ML estimates for possibly hypothetical materials

We ran ML-r2SCAN on a learned potential's paths on chromium vacancy diffusion in A15 trichromium silicide (path: the easiest) and found that its migration barrier Em is 1.32 eV.
When O migration by the vacancy mechanism in Ti4Ni2O (Fd-3m) (path: the easiest) is calculated with ML-r2SCAN on a learned potential's paths, the migration barrier Em is 3.14 eV.
We ran ML-r2SCAN on a learned potential's paths on gallium vacancy diffusion in SrGa2P2 (R-3m) (ion charge: 3, path: the easiest) and found that its migration barrier Em is 1.46 eV.
We ran ML-r2SCAN on a learned potential's paths on calcium vacancy diffusion in CaGeAs2 (I-42d) (ion charge: 2, path: the easiest) and found that its migration barrier Em is 0.54 eV.
We ran ML-r2SCAN on a learned potential's paths on Au migration by the vacancy mechanism in Ca2LaAu2 (P4/mbm) (path: the easiest) and found that its migration barrier Em is 1.20 eV.
When Pd migration by the interstitial mechanism in VPd3 (I4/mmm) (path: the easiest) is calculated with ML-r2SCAN on a learned potential's paths, the migration barrier Em is 0.28 eV.
When O migration by the vacancy mechanism in RaHfO3 (Cm) (charge: -2, path: the easiest) is calculated with ML-HSE06 on a learned potential's paths, the migration barrier Em is 0.57 eV.
We ran ML-r2SCAN on a learned potential's paths on Nb migration by the vacancy mechanism in HfNb3C4 (R-3m) (path: the easiest) and found that its migration barrier Em is 3.77 eV.
We ran ML-r2SCAN on a learned potential's paths on Si(i) diffusion in Zr3Pt2Si3 (Cmcm) (path: the easiest) and found that its migration barrier Em is 1.50 eV.
When Ba(i) diffusion in Ba2N6O15(TeO3)2 (C2/m) (ion charge: 2, path: the easiest) is calculated with ML-r2SCAN on a learned potential's paths, the migration barrier Em is 1.36 eV.
We ran ML-r2SCAN on a learned potential's paths on copper vacancy diffusion in cupric selenite (Pnma) (ion charge: 2, path: the easiest) and found that its migration barrier Em is 1.30 eV.
We ran ML-r2SCAN+rVV10 on a learned potential's paths on Sn(i) diffusion in stannous telluride (Pnma) (ion charge: 2, path: the easiest) and found that its migration barrier Em is 0.16 eV.
We ran ML-r2SCAN on a learned potential's paths on bismuth vacancy diffusion in LaBiZnO4 (P21/c) (ion charge: 2, path: the easiest) and found that its migration barrier Em is 1.91 eV.
When Si(i) diffusion in titanium disilicide (P6/mmm) (path: the easiest) is calculated with ML-r2SCAN on a learned potential's paths, the migration barrier Em is 0.33 eV.
We ran ML-r2SCAN on a learned potential's paths on lanthanum vacancy diffusion in LaY2AlIn2O9 (P63) (ion charge: 3, path: the easiest) and found that its migration barrier Em is 2.94 eV.
When yttrium vacancy diffusion in Y3GaO6 (Cmc21) (ion charge: 3, path: the easiest) is calculated with ML-HSE06 on a learned potential's paths, the migration barrier Em is 1.89 eV.
We ran ML-HSE06 on a learned potential's paths on oxygen vacancy diffusion in C16H19BrN2O2 (P21) (ion charge: 1, path: the easiest) and found that its migration barrier Em is 1.18 eV.
When titanium vacancy diffusion in Ga3TiO6 (P21/m) (ion charge: 2, path: the easiest) is calculated with ML-r2SCAN+U on a learned potential's paths, the migration barrier Em is 2.36 eV.
When rubidium vacancy diffusion in RbCuC2 (Amm2) (ion charge: 3, path: the easiest) is calculated with ML-HSE06 on a learned potential's paths, the migration barrier Em is 0.41 eV.
We ran ML-r2SCAN on a learned potential's paths on Cr migration by the vacancy mechanism in LaCrSb3 (Pbcm) (path: the easiest) and found that its migration barrier Em is 1.45 eV.
We ran ML-r2SCAN+rVV10 on a learned potential's paths on arsenic vacancy diffusion in Ga3AsS3 (R3m) (ion charge: 2, path: the easiest) and found that its migration barrier Em is 1.59 eV.
We ran ML-HSE06 on a learned potential's paths on potassium vacancy diffusion in KNaLiP7 (Pbca) (ion charge: 2, path: the easiest) and found that its migration barrier Em is 0.60 eV.
We ran ML-r2SCAN on a learned potential's paths on O migration by the vacancy mechanism in Ca3In2Fe4O12 (R3m) (charge: -2, path: the easiest) and found that its migration barrier Em is 0.80 eV.
When In migration by the vacancy mechanism in In3AlAs4 (P-43m) (charge: 3, path: the easiest) is calculated with ML-HSE06 on a learned potential's paths, the migration barrier Em is 1.59 eV.